Properties predicted by machine learning for materials that may not exist (not simulated directly).

ML-r²SCAN run on YPO₄ (#141), (310) surface, from the bulk band edges finished: ionization potential (IP) = 8.00 eV
ML-HSE06 run on Nb₂Pt₃Se₈ (#55), (110) surface, from the bulk band edges finished: ionization potential (IP) = 5.57 eV
ML-r²SCAN run on AuBO₃ (#11), (10-1) surface, from the bulk band edges finished: ionization potential (IP) = 7.24 eV
ML-HSE06 run on Na₂HPO₃ (#14), (110) surface, from the bulk band edges finished: ionization potential (IP) = 7.28 eV
ML-r²SCAN+rVV10 run on NaPrGeTeS₂ (#156), (10-11) surface, from the bulk band edges (remark: 4f levels left out) finished: ionization potential (IP) = 4.71 eV
ML-r²SCAN run on Na₆Mo₁₀O₃₃ (#2), (010) surface, from the bulk band edges finished: ionization potential (IP) = 7.36 eV
ML-HSE06 run on RhInO₃ (#167), (10-14) surface, from the bulk band edges finished: ionization potential (IP) = 6.58 eV
ML-HSE06 run on Cu₂Ta₂O₇ (#12), (11-1) surface, from the bulk band edges finished: ionization potential (IP) = 8.45 eV
ML-r²SCAN run on Rb₃TbF₆ (#139), (103) surface, from the bulk band edges (remark: 4f levels left out) finished: ionization potential (IP) = 6.66 eV
ML-HSE06 run on K₂Al₂O(PO₄)₂ (#2), (101) surface, from the bulk band edges finished: ionization potential (IP) = 7.91 eV
ML-r²SCAN run on RbLiF₂ (#15), (110) surface, from the bulk band edges finished: ionization potential (IP) = 7.06 eV
ML-r²SCAN+rVV10 run on CaSiGe₇S₁₀ (#6), (011) surface, from the bulk band edges finished: ionization potential (IP) = 5.41 eV